Approximate values: calculated results with some random noise added.

The approximate r2SCAN+rVV10 with HSE06 band edges functional places the CBM of Tl$_{2}$PtCl$_{6}$ relative to CaMg$_{2}$As$_{2}$ for a Tl2PtCl6 (111) [Fm-3m]/CaMg2As2 (0001) [P-3m1] heterostructure at -1.48 eV.
Based on approximate DFT-HSE06, the (0/−) defect level above the top of the valence band for Mg$_{Si}$-Mg$_{Si}$ in 4H-SiC (remark: Mg_Si–Mg_Si can rearrange into a lower defect) is estimated at about 0.87 eV.
With approximate DFT-HSE06, the ΔE$_{m}$ ([0 0 1] direction) for Al interstitial migration in zircon-type ZrSiO$_{4}$ (I4$_{1}$/amd, charge state +3) is about 0.02 eV.
Going by approximate r2SCAN+rVV10 with HSE06 band edges, the VBM of GeTe relative to AlInN$_{2}$ for Fm-3m GeTe(110) on Pmc21 AlInN2(100) [wurtzite (11-20)] should be about 1.59 eV.
The approximate DFT-HSE06 prediction for the pair binding energy (neutral pair from neutral constituents, positive if bound) of Ga on Si's site next to Sn on Si's site in diamond cubic Si (Fd-3m) is 0.4 eV.
Here the impurity segregation energy (interface minus bulk InP) for the Zn-for-Ga or Zn-for-In substitution at the heterointerface of In$_{0.5}$Ga$_{0.5}$As on (001)-oriented InP (1.43×10¹⁴ per cm²) is given by approximate DFT-HSE06 as -0.3 eV.
The upper-bound migration barrier for 3D percolation for Cl migration by the interstitial mechanism in Al2O3 (C2/m, θ-phase, charge -1), according to approximate DFT-r2SCAN, is 3.9 eV.
The approximate DFT-r2SCAN result for the vacancy formation energy of Cu migration by the vacancy mechanism in Pt (Fm-3m, fcc, on Pt's site, paired with a vacancy of Pt) is 0.6 eV.
Entry for C on O's site next to F on O's site in monoclinic ZrO2 (P21/c): approximate DFT-HSE06 metastable (0/−) defect level below the bottom of the conduction band = 2.74 eV.
Using approximate DFT-r2SCAN, we find that the 3D migration energy barrier E$_{m}$ for Ge interstitial migration in fluorite-type CaF$_{2}$ (Fm$\bar{3}$m, charge state 0) is 0.8 eV.
The value we adopt for the approximate r2SCAN (Ansatz, unrelaxed, k points: 4, spin orbit: False) change in n-type Schottky barrier height of Sn for Si in plane 1 (site 1, with 3 Ti and 3 Si as neighbours) at a contact of amorphous Ti0.50Si0.50 on Si, sample 11 is 0.0 eV.
Density functional theory with approximate DFT-HSE06 puts the pair binding energy (C$_{O}$ (q = -2) + F$_{O}$ (q = +1) ⇌ (C$_{O}$–F$_{O}$) (q = -1), positive if bound) for C$_{O}$-F$_{O}$ in monoclinic ZrO$_{2}$ at 0.91 eV.
Question: For a TiGe$_{2}$(111) contact to HgCdTe$_{2}$(100) [zincblende (110)] (remark: this method failed a lab check: a barrier's change between two metals on one substrate), what is the Φ$_{Bn}$ in approximate r2SCAN+rVV10 with HSE06 band edges? Answer: about 0.06 eV.
